## trigonal Ge2As2Te5(0001)/orthorhombic ZnGeN2(100) interface
ML-r2SCAN+rVV10 with HSE06 band edges results
electron barrier from the substrate into the film: -1.37 eV

## cubic NaF(100)/cubic Na2S(110) interface
ML-r2SCAN+rVV10 with HSE06 band edges results
electron barrier from the substrate into the film: 1.44 eV

## monoclinic ScAl3N4(010) [wurtzite (11-20)]/tetragonal ThSiO4(100) interface
ML-r2SCAN+rVV10 with HSE06 band edges results
electron barrier from the substrate into the film: 0.02 eV

## cubic ZnS(110)/rhombohedral Y6WO12(10-11) interface
ML-r2SCAN+rVV10 with HSE06 band edges results
electron barrier from the substrate into the film: 0.60 eV

## Fm-3m YN(100) on I4/mmm K2HgO2(001)
ML-r2SCAN+rVV10 with HSE06 band edges results
electron barrier from the substrate into the film: 0.28 eV

## orthorhombic Ca3VN3(010)/hexagonal Ba4Ta2O9(10-10) interface
ML-r2SCAN+rVV10 with HSE06 band edges results
electron barrier from the substrate into the film: -0.77 eV

## orthorhombic BaSiO3(001)/monoclinic InGa3N4(010) [wurtzite (11-20)] interface
ML-r2SCAN+rVV10 with HSE06 band edges results
electron barrier from the substrate into the film: 2.07 eV

## cubic MgAl2O4(111)/cubic SrTiO3(110) interface
ML-r2SCAN+rVV10 with HSE06 band edges results
electron barrier from the substrate into the film: 3.69 eV